## Li4UO5 [I4/m], F on O's site
ML-HSE06 results
remark: further charges may be stable
(+/0) level relative to the valence band maximum: 2.45 eV

## monoclinic C6H8CdCl2N2 [P21/m]
ML-r2SCAN+rVV10 results
electron band mass: 3.1 mₑ

## rhombohedral V3C2(12-32) surface [R-3c]
ML-PBEsol results
E_vac − EF: 3.93 eV

## Mg6VO8 [Fm-3m]
ML-r2SCAN+U and HSE06 results
low-frequency dielectric constant: 10.5

## tetragonal CuHgAuSiS4 [I-4]
ML-r2SCAN results
formation energy: -0.36 eV atom⁻¹

## rhombohedral ScBO3 (10-11)/TiO2 (100) [P42/mnm] stack, lattice match 2
ML-r2SCAN+rVV10 results
remark: this method failed a lab check
work of separation: 0.96 J/m^2

## cubic MgTa3N4 [Pm-3m]
ML-r2SCAN+rVV10 results
estimated band-gap energy: 0.00 eV

## NaCl-type NaI (100)/cubic KHgF3 (100) stack, lattice match 4
ML-r2SCAN+rVV10 results
remark: this method failed a lab check
work of separation: 0.91 J/m^2

## CaGa2S4 [P4/nbm], Ca on Ga's site
ML-r2SCAN+rVV10 with HSE06 band edges results
remark: further charges may be stable
acceptor ionization energy (0/-): 0.93 eV

## triclinic CrSiSO8(0 1 0) surface [P-1], from the bulk band edges
ML-HSE06 results
E_vac − E_VBM: 9.54 eV

## In (101) coating on Ti-ended orthorhombic perovskite-type CaTiO3 (010)
ML-r2SCAN+rVV10 with HSE06 band edges results
n-type Schottky barrier height: 0.26 eV

## cubic Pd [Fm-3m], dilute-limit Ni incorporation
ML-r2SCAN results
enthalpy of solution from the pure element: 0.03 eV

## amorphous SiO2/HfO2 with a mixed-oxide dipole layer (50% Eu, 50% Yb, 10.9×10¹⁴ cations/cm²)
ML-r2SCAN results
remark: a learned potential made the glass; this method failed a lab check; the HfO2 is largely crystalline
ΔVt: -0.343 V

## rhombohedral SrSi(BO3)2 [R-3], N_O
ML-DD-RSH-CAM results
remark: further charges may be stable
(+/0) level relative to the valence band maximum: 2.81 eV

## monoclinic Cu2GeS3 (010) grown on skutterudite IrSb3 (110)
ML-r2SCAN+rVV10 with HSE06 band edges results
VBO (Cu2GeS3 − IrSb3): -0.64 eV

## hexagonal CuPrAl2O4 [P-6m2]
ML-DD-r2SCANH with spin-orbit coupling results
remark: 4f levels left out
estimated band-gap energy: 2.79 eV

## Au (111) coating on cubic perovskite-type KMgF3 (110)
ML-r2SCAN+rVV10 results
remark: this method failed a lab check
work of separation: 0.43 J/m^2

## orthorhombic BiVTeO6(1 0 2) surface [P21212], from the bulk band edges
ML-r2SCAN results
E_vac − E_VBM: 6.90 eV

## monoclinic K2TeOF4 [Cm]
ML-HSE06 results
estimated band-gap energy: 6.21 eV

## amorphous Al66Zn28Mg6 oxide
ML-r2SCAN+rVV10 results
remark: a learned potential made the glass
per-atom formation energy: -2.80 eV atom⁻¹

## GeSiPSe glass (atomic ratio Ge:Si:P:Se = 60:5:10:25)
ML-r2SCAN with HSE06's shift results
remark: a learned potential made the glass; this method failed a lab check
estimated Tauc bandgap Eg: 0.52 eV

## hexagonal LaTi8V4Zn4Fe(10-10) surface [P-6]
ML-r2SCAN results
E_vac − EF: 3.61 eV

## tetragonal CsCuF3 [I4/mcm]
ML-r2SCAN and HSE06 results
low-frequency dielectric constant: 6.27

## tetragonal Li6TaNbTe8 [P-4m2]
ML-r2SCANh results
high-frequency dielectric constant: 4.29